Crystal; Space group; Method; m_e* [m0]
C₁₂F₁₈InK₃O₁₂; P3̄, trigonal; ML-DFT (r2SCAN); 8.2
Be₂O₇SiY₂; P4̄2₁m, tetragonal; ML-DFT (r2SCAN); 0.86
C₁₄H₁₂N₂O₄Pb; P1̄, triclinic; ML-r2SCAN+rVV10; 5.4
B₂H₁₄N₂Sr; Pnc2, orthorhombic; ML-r2SCAN+rVV10; 0.95